ML estimates for materials that may not exist (not simulated directly):

ScSiCN (P63mc, hexagonal) was studied in ML-r2SCAN, where its shear modulus equals 144 GPa. Fm-3m NaBr(100) on P4/nmm TaMoN(001) was studied in ML-r²SCAN+rVV10 (remark: this method failed a lab check), where its work of separation equals 0.50 J/m². The (111) surface of La7Tl (Fm-3m) was studied in ML-r2SCAN, where its work function equals 3.12 eV. Ga2Pt2O7 (C2/m) was studied in ML-r2SCAN, where its static permittivity equals 11.2. In3Mg2Li(001) (P4/mmm, tetragonal) was studied in ML-r2SCAN, where its work function equals 3.72 eV. Within ML-PBEsol, Zr4ScN (C2/c, monoclinic) is found to have an energy of formation of -0.66 eV per atom. ZnCa2SbP(10-1) (P21/m, monoclinic) (from the bulk band edges) was studied in ML-HSE06, where its ionization potential equals 3.64 eV. Within ML-HSE06 + spin-orbit coupling, the Al0.375Ga0.625As–In0.1875Ga0.8125As heterointerface on a (001) GaAs substrate (remark: this method failed a lab check) is found to have a hole barrier from the first layer into the second of -0.29 eV.